According to ML-DD-RSH-CAM, an O-site vacancy (VO) in trigonal Ge3TiO8 (No. 154) (remark: further charges may be stable) has a transition level above valence band (0/-1) of 7.26 eV.
According to ML-r2SCAN with HSE06 band edges, In on the Y site (InY) in monoclinic InY7O12 (No. 15) (remark: further charges may be stable) has a transition level above valence band (0/-1) of 4.57 eV.
At the ML-HSE06 level, a Cu-on-Si substitution (CuSi) in rhombohedral Sr2Si7O16 (No. 148) (remark: further charges may be stable) shows a transition level above valence band (0/-1) of 1.52 eV.
According to ML-r2SCAN with HSE06 band edges, an As-on-Se substitution (AsSe) in cubic BiRhSe (No. 198) (remark: further charges may be stable) has a transition level above valence band (0/-1) of 0.00 eV.
At the ML-r2SCAN with HSE06 band edges level, a N-on-O substitution (NO) in tetragonal Ti3ZnSnB2O11 (No. 99) (remark: further charges may be stable) shows a transition level above valence band (0/-1) of 0.81 eV.
According to ML-r2SCAN+rVV10 with HSE06 band edges, a vanadium-on-Y substitution in rhombohedral Li4Y3SbSe8 (No. 166) (remark: further charges may be stable) has a transition level above valence band (0/-1) of 0.79 eV.
According to ML-HSE06, a H interstitial (H_{i}) in cubic Rb2PtCl6 (No. 225) (remark: further charges may be stable) has a transition level above valence band (0/-1) of 2.70 eV.
According to ML-r2SCAN with HSE06 band edges, a Ge-on-B substitution (GeB) in monoclinic Ba6HfZnB6TeO20 (No. 15) (remark: further charges may be stable) has a transition level above valence band (0/-1) of 2.31 eV.
According to ML-DD-RSH-CAM, a S-site vacancy (VS) in tetragonal CuGaSnS4 (No. 82) (remark: further charges may be stable) has a transition level above valence band (0/-1) of 2.49 eV.
According to ML-r2SCAN with HSE06 band edges, a Nb-on-In substitution (NbIn) in cubic CaIn2O4 (No. 227) (remark: further charges may be stable) has a transition level above valence band (0/-1) of 4.04 eV.
According to ML-r2SCAN with HSE06 band edges, a Nb-on-Hf substitution (NbHf) in rhombohedral HfZrSn2O6 (No. 146) (remark: further charges may be stable) has a transition level above valence band (0/-1) of 2.49 eV.
According to ML-DD-RSH-CAM, O vacancy in CaFeTaO5 (C2/c) (remark: further charges may be stable) has a transition level above valence band (0/-1) of 5.08 eV.
According to ML-HSE06, a Bi-site vacancy (VBi) in monoclinic SrBiSbOSe2 (No. 11) (remark: further charges may be stable) has a transition level above valence band (0/-1) of 0.10 eV.
At the ML-DD-RSH-CAM level, a Cu-on-Ga substitution (CuGa) in monoclinic GaAl2As3 (No. 9) (remark: further charges may be stable) shows a transition level above valence band (0/-1) of 0.38 eV.
According to ML-DD-RSH-CAM, Ga on Ge's site in Os2Ge3 (Pbcn) (remark: further charges may be stable) has a transition level above valence band (0/-1) of 0.00 eV.
At the ML-HSE06 level, a Ba-site vacancy (VBa) in orthorhombic Ba2Ge (No. 62) (remark: further charges may be stable) shows a transition level above valence band (0/-1) of 0.00 eV.